{"formula": "Mn2Al3(42-1) slab", "sg": "C2/c, monoclinic", "xc": "ML-BEEF-vdW, on RPBE's structures", "E_ads of OH (BEEF-vdW) [eV]": -1.00}
{"formula": "YCo2(110) slab", "sg": "I4/mmm, tetragonal", "xc": "ML-r2SCAN", "DFT-r2SCAN adsorption energy of atomic oxygen [eV]": -2.50}
{"formula": "TlMn4Br9", "sg": "P42/ncm", "case": "(100) surface", "xc": "an ML model of the study of adsorption in HSE06 (starting from r2SCAN's structures)", "E_ads of CO (HSE06) [eV]": -0.20}
{"formula": "La3Pd3Se4(321) slab", "sg": "I-43d, cubic", "xc": "ML-RPBE", "RPBE-calculated hydrogen adsorption energy ΔE_H* [eV]": -0.15}
{"formula": "CsKMg2Co2F12(110) slab", "sg": "Imma, orthorhombic", "xc": "ML-RPBE", "RPBE-calculated adsorption energy E_ads for COOH [eV]": -0.05}
{"formula": "Ni4InSe8", "sg": "F-43m", "case": "(100) surface", "xc": "ML-RPBE", "RPBE-calculated hydrogen adsorption energy ΔE_H* [eV]": 0.18}
{"formula": "FeCo", "sg": "Pnma", "case": "(210) surface", "xc": "ML-RPBE", "RPBE-calculated oxygen adsorption energy ΔE_O* [eV]": -0.40}
{"formula": "NiS(121) slab", "sg": "P4_2/m, tetragonal", "xc": "ML-RPBE", "RPBE-calculated oxygen adsorption energy ΔE_O* [eV]": 1.56}
{"formula": "Sr2RhSi(01-15) slab", "sg": "R3m, rhombohedral", "xc": "an ML model of the study of adsorption in HSE06+D4 (starting from r2SCAN's structures)", "E_ads of CO (HSE06+D4) [eV]": -1.86}
{"formula": "TiMn4Ga4Al4(116) slab", "sg": "I4/mmm, tetragonal", "xc": "ML-RPBE", "RPBE-calculated hydrogen adsorption energy ΔE_H* [eV]": -0.41}
{"formula": "Mg2HfTi", "sg": "R3m", "case": "(0001) surface", "xc": "ML-r2SCAN", "DFT-r2SCAN adsorption energy of atomic fluorine [eV]": -2.30}
{"formula": "Ca2TlIr2(010) slab", "sg": "Cmce, orthorhombic", "xc": "ML-RPBE", "RPBE-calculated adsorption energy E_ads for CO [eV]": -1.99}